Machine-learning estimates, not calculations

α-Al2O3 (R-3c), complex of Fe on the Al sublattice and the Cd_Al substitutional defect at nearest-neighbour separation by estimated HSE06 (remark: shallow levels aren't counted) → +1/0 level below the conduction band minimum 7.14 eV
4H-SiC (P63mc), nearest-neighbour configuration of substitutional Pd on the Si site and substitutional B on the C site by ML-estimated HSE06 (remark: shallow levels aren't counted) → ε(0/-1) measured down from the conduction band edge 1.88 eV
monoclinic Ga2O3, beryllium interstitial paired with interstitial hydrogen by estimated HSE06 (remark: shallow levels aren't counted) → +3/+1 transition level relative to the CBM (downward) 0.62 eV
HfO2 (Pca21), N replacing an O atom paired with a Na atom at an interstitial site by surrogate HSE06 (remark: shallow levels aren't counted) → energy of the 0/-2 transition below the conduction band bottom 0.31 eV